# Estimates from a network trained on simulations (not calculations)

monoclinic C₆H₁₆Cl₂O₂Pd (C2/m) by ML-r2SCAN+rVV10 => electron effective mass m* 7 m₀